Q: What does ML-PBE0 give for NbZnO3F in C2/m?
A: The ε(0) is 13.1.

Q: What does ML-HSE06 give for Ti8RbK7I8O48 in Cm?
A: The ε(0) is 15.1.

Q: What does ML-r2SCAN give for Ba2InScO5 in Pmmm?
A: The ε(0) is 22.6.

Task: estimate the ML-r2SCAN+U and HSE06 result for Ti3SiO6 in P2_1/m.
Answer: ε(0) 13.9

Task: estimate the ML-r2SCAN result for Sr3B2S6 in C2/c.
Answer: ε(0) 9.4

Task: estimate the ML-r2SCAN and HSE06 result for Sn2RaSi2O7 in Pnma.
Answer: ε(0) 10.0

Q: What does ML-r2SCAN give for MoTb2Ba3O9 in C2/c?
A: The ε(0) is 39.6.

Task: estimate the ML-r2SCAN result for Pt3Sn2La3N3O10 in P3m1.
Answer: ε(0) 18.8

Q: What does ML-r2SCAN+U+rVV10 and HSE06 give for Sn2NiF6 in C2/c?
A: The ε(0) is 13.0.

Task: estimate the ML-HSEsol result for CaMnBeP2 in P3m1.
Answer: ε(0) 14.0

Q: What does ML-r2SCAN give for AlZn2PN4 in I-4?
A: The ε(0) is 9.5.

Q: What does ML-r2SCAN+U+rVV10 and HSE06 give for Ni(HTlO3)2·4H2O in C2/c?
A: The ε(0) is 7.8.